# Output of a DFT surrogate for known or invented materials (not calculations)

Calculations on Mg₆La₆As₃P₂NO₆ (#3) with ML-r²SCAN yield an effective mass of electrons of 0.60 mₑ.
Calculations on In₃SiCN₃ (#2) with ML-r²SCAN, without spin-orbit coupling, over all directions yield an effective mass of electrons of 0.177 mₑ.
Calculations on Zr(O2)F5 (Imm2) with ML-r²SCAN+rVV10 yield an effective mass of electrons of 7.1 mₑ.
Calculations on Sr3MgFe2W2O12 (P-4m2) with ML-r²SCAN+U yield an effective mass of electrons of 1.64 mₑ.
With ML-r²SCAN+U, we obtain for the thallium aluminum oxide TlAl₅O₈ (#12) an effective mass of electrons of 0.93 mₑ.
Calculations on MgMn3Si2O11 (C2/c) with ML-r²SCAN yield an effective mass of electrons of 3.0 mₑ.
With ML-r²SCAN, we obtain for LiCa3Ti5SnP3O21 (P-1) an effective mass of electrons of 10.8 mₑ.
Calculations on the rubidium thallium gallium fluoride Rb₂TlGa₃F₁₂ (#166) with ML-r²SCAN yield an effective mass of electrons of 1.29 mₑ.
With ML-r²SCAN, we obtain for CsBaGaF6 (P312) an effective mass of electrons of 0.57 mₑ.
Calculations on C5H3BrN2O2 (P3) with ML-r²SCAN+rVV10 yield an effective mass of electrons of 6.3 mₑ.
With ML-r²SCAN, we obtain for V₂TaO₇F (#65) an effective mass of electrons of 0.79 mₑ.
With ML-r²SCAN, we obtain for the rubidium protactinium tantalum oxide Rb₂PaTaO₆ (#99) an effective mass of electrons of 16.9 mₑ.
Calculations on C₈H₈CdN₄S₂ (#4) with ML-r²SCAN+rVV10 yield an effective mass of electrons of 4.7 mₑ.
Calculations on Li4Zr2Ga2Pb2S13 (P21) with ML-r²SCAN+rVV10 yield an effective mass of electrons of 0.80 mₑ.
With ML-r²SCAN, we obtain for the indium gallium selenide InGa₇Se₂₀ (#8) an effective mass of electrons of 0.56 mₑ.
Calculations on MoGe₂O₇ (#205) with ML-r²SCAN+U yield an effective mass of electrons of 1.79 mₑ.